Compound; Theory; Shortest distance across [Å]
P-31m PbSb2O6(11-20) on Fm-3m Mg2Si(111); ML-r²SCAN+rVV10; 1.87
tetragonal Ag2BaGeS4(100)/TiO2(110) (P4_2/mnm); ML-r²SCAN+rVV10; 2.30
Im-3m Fe(110) on Pna21 LiB3O5(100); ML-r²SCAN+rVV10; 2.00
rhombohedral Sb2Te3(0001)/413 MAX phase AlTi4N3(0001); ML-r²SCAN+rVV10; 2.67
trigonal Ti2O(10-10)/zinc-blende AlSb(110); ML-r²SCAN+rVV10; 2.46
cubic AlAs(100)/tetragonal BaO2(001); ML-r²SCAN+rVV10; 1.73
Fm-3m NaCl(100) on P-4m2 InGaAs2(100) [zincblende (110)]; ML-r²SCAN+rVV10; 2.92
cubic Si(110)/hexagonal CuAlO2(10-10); ML-r²SCAN+rVV10; 1.72
P-421m BaSe3(100) on Pm-3m Cu3Au(110); ML-r²SCAN+rVV10; 2.33
P6/mmm ThIr5(11-21) on P-1 HfZrO4(101) [baddeleyite (-101)]; ML-r²SCAN+rVV10; 2.14
cubic LaSn3(110)/cubic RbCl(100); ML-r²SCAN+rVV10; 3.07
α-Ti3AlC2(0001)/rhombohedral Ba2PCl(0001); ML-r²SCAN+rVV10; 2.41
Fm-3m CoSi2(111) on P-6m2 MoP(0001); ML-r²SCAN+rVV10; 2.43
tetragonal CoSn2(110)/hexagonal LaZn5(10-10); ML-r²SCAN+rVV10; 2.48
rhombohedral RbDyO2(10-14)/cubic BaSnO3(110); ML-r²SCAN+rVV10; 2.28
SiO2(100) (P4_12_12)/cubic Xe(111); ML-r²SCAN+rVV10; 2.95
fcc Th(111)/cubic CuI(111)B, coincidence cell 3; ML-r²SCAN+rVV10; 2.87
tetragonal SrWO4(112)/trigonal CaCd2As2(0001), coincidence cell 2; ML-r²SCAN+rVV10; 2.33
cubic RhSi(100)/rhombohedral CsICl2(01-12); ML-r²SCAN+rVV10; 2.26
cubic ZrOS(100)/hexagonal MoSe2(0001); ML-r²SCAN+rVV10; 2.92
P63/mmc AlTi4N3(0001) on P42/mnm MgF2(100); ML-r²SCAN+rVV10; 2.06
Heusler Co2FeGa(110)/double perovskite Ca3WO6(001); ML-r²SCAN+rVV10; 1.92
rhombohedral CaGa2As2(20-25)/hexagonal Co(0001); ML-r²SCAN+rVV10; 2.37
tetragonal ZrO2(101)/cubic Ca3SnO(110); ML-r²SCAN+rVV10; 2.23